Learned estimates of DFT results for materials that may not exist

We ran ML-r2SCAN with HSE06 band edges on Zr on Sc's site in Sc2W3O12 (Pbcn) (remark: further charges may be stable) and found that its trap level E_t − E_v (1+/0) is 4.87 eV. When Pb(001) on WC-ended W2C(110) (ζ-Fe2N structure) is calculated with ML-r2SCAN+rVV10 (remark: this method failed a lab check), the ideal work of separation is 1.89 J/m2. When Ca4SbO6 (R3, rhombohedral) is calculated with ML-r2SCAN meta-GGA, the electronic dielectric permittivity ε_el (r2SCAN meta-GGA) is 3.94. We ran ML-r2SCAN+rVV10 with HSE06 band edges on a C atom occupying a Sb lattice site (C_Sb) in SrLaSbTe (R3m, rhombohedral) (remark: further charges may be stable) and found that its trap level E_t − E_v (0/1−) is 0.16 eV. We ran ML-r2SCAN meta-GGA on Ta2TiNb6V (P21/m) and found that its bulk modulus is 163 GPa. When InGe (Pnma) is calculated with ML-r2SCAN, quasi-harmonic to first order, the r²SCAN orientation-averaged coefficient of linear thermal expansion at room temperature is 16.3 ppm/°C. When RbNb2PSe10 (Pc) is calculated with ML-r2SCAN and r2SCAN+rVV10, the static k value is 10.0. When MnGa2O4 (R3m, rhombohedral) is calculated with ML-r2SCAN+U, the effective mass of a hole (m*_h) is 5.0 m_e.